Approximate values from a learned model for possibly hypothetical materials (not simulated directly)

| Compound | Space group | Case | Theory | Remark | Result |
|---|---|---|---|---|---|
| In₀.₇₁W₀.₁₉Ti₀.₁O₁.₈₃₅ glass | - | - | ML-r2SCAN+rVV10 | a learned potential made the glass | formation energy -2.07 eV/atom |
| ReFeLa₂O₆ | P2₁/c, #14 | - | ML-r2SCAN meta-GGA | - | shear modulus 56 GPa |
| Pa₃AsN₄ | R-3m, #166 | - | ML-r2SCAN meta-GGA | - | estimated band gap 0.82 eV |
| GaZnHf₂Y₂ | P6₃/mmc, #194 | - | ML-r2SCAN meta-GGA | - | phonon-limited resistivity at 300 K 100 μΩ cm |
| SrPdGaAl | R3m | - | ML-r2SCAN meta-GGA | - | shear modulus 30.4 GPa |
| amorphous Si78Cu16Ni6 oxide | - | - | ML-r2SCAN meta-GGA | a learned potential made the glass | static dielectric constant 4.68 |
| Zr₀.₄₆Si₀.₂₆La₀.₁₇Y₀.₁₁O₁.₈₆ glass | - | - | ML-r2SCAN with HSE06's shift | a learned potential made the glass; this method failed a lab check | estimated Tauc gap 5.45 eV |
| Ca₃LiCs₂F₉ | P1, #1 | calcium self-interstitial | ML-r2SCAN with HSE06 band edges | further charges may be stable | transition level above valence band (+1/0) 7.91 eV |
| Al₃Ni₂Li₃O₈ | C2/m, #12 | - | ML-r2SCAN meta-GGA | - | bulk modulus 173 GPa |
| CsBi2Cl7 | Cmmm | (010) surface | ML-r2SCAN+rVV10 | - | ionization energy 6.89 eV |
| ordered In₀.₅Ga₀.₅N | Pmc2₁, #26 | tin at the indium position | ML-HSE06 hybrid DFT | further charges may be stable | transition level above valence band (+1/0) 1.56 eV |
| Ti₀.₇Ta₀.₃O₂.₁₅ on top of Si | - | - | ML-r2SCAN with hybrid band edges | a learned potential made the glass; this method failed a lab check | electron barrier 0.24 eV |
| Y₆Si₂BPd₁₈ | Fm-3m, #225 | - | ML-r2SCAN meta-GGA | - | formation energy -0.86 eV per atom |
| Cr₄LiNa₃O₁₄ | P2₁/c, #14 | - | ML-r2SCAN+rVV10 | - | hole mass 16.9 m_e |
| In₄Zn₆TeSe₁₁ | I-4, #82 | - | ML-HSE06 hybrid DFT | - | estimated band gap 1.74 eV |
| Pt₃PdBa₄Si₄ | R3, #146 | - | ML-r2SCAN meta-GGA | - | formation energy -0.95 eV per atom |
| interface of Ge with Ga₀.₄₃₇₅In₀.₅₆₂₅As grown on InP(001) | - | - | ML-HSE06 + spin-orbit coupling | this method failed a lab check | hole barrier from the first layer into the second 0.62 eV |
| TiScZrHfP₄ | I4mm, #107 | - | ML-r2SCAN meta-GGA | - | bulk modulus 133 GPa |
| NiSe₂ | R-3m, #166 | - | ML-r2SCAN+D4 | - | formation energy -0.31 eV per atom |
| Ti₄BaTe₈ | R-3m, #166 | - | ML-HSE06 hybrid DFT | - | estimated band gap 0.00 eV |
| glassy Al₂₃Ge₃₀Ti₄₇ | - | - | ML-r2SCAN+rVV10 | a learned potential made the glass | density 4.84 g/cm³ |
| ordered BaTe₀.₈S₀.₂ | Imm2, #44 | potassium at the barium position | ML-r2SCAN+rVV10 with HSE06 band edges | further charges may be stable | transition level above valence band (0/-1) 0.26 eV |
| CuS₂ deposited on GaP(110) | - | - | ML-r2SCAN meta-GGA | - | interface energy 0.12 J/m² |
| In₄OCl | C2/c, #15 | - | ML-HSE06 hybrid DFT | - | estimated band gap 0.00 eV |
| Si₀.₄₇Hf₀.₄₂Al₀.₁₁O₁.₉₄₅ glass | - | - | ML-r2SCAN+rVV10 | a learned potential made the glass | formation energy -3.27 eV/atom |
| film of MoC(11-20) [P-6m2] on ScSi(010) [Cmcm], coincidence cell 2 | - | - | ML-r2SCAN+rVV10 | this method failed a lab check | work of separation 3.21 J/m² |
| Im-3m Li(100) on P42/nmc Zn3P2(001) | - | - | ML-r2SCAN+rVV10 with HSE06 band edges | this method failed a lab check | electron barrier 0.56 eV |
| Os(0001)/La₂SiO₅(−101) interface | - | - | ML-r2SCAN+rVV10 with HSE06 band edges | - | electron barrier 3.10 eV |
| GaAs0.375Sb0.625/In0.375Al0.3125Ga0.3125As on Cd0.25Mg0.75Se(110) | - | - | ML-HSE06 + spin-orbit coupling | this method failed a lab check | electron barrier from the first layer into the second -0.25 eV |
| TaPd3Te | Amm2 | (106) surface | ML-r2SCAN+rVV10 | - | surface energy 0.81 J/m² |
| La₃CaTe₄ | Pm-3m, #221 | - | ML-r2SCAN+rVV10 | - | bulk modulus 56 GPa |
| interface of Na₀.₅K₀.₅TaO₃ with BaTi₀.₇₅Sn₀.₂₅O₃ grown on SrTiO₃(001) | - | - | an ML model of a dielectric-dependent hybrid + spin-orbit coupling | this method failed a lab check | electron barrier from the first layer into the second -0.21 eV |